Formula, Symmetry, Case, Method, E_form [eV]
Al1 C2 Hf4 O1, P-6m2, "neutral oxygen-site vacancy, in the oxygen-rich limit", ML-DFT (r2SCAN), 5.6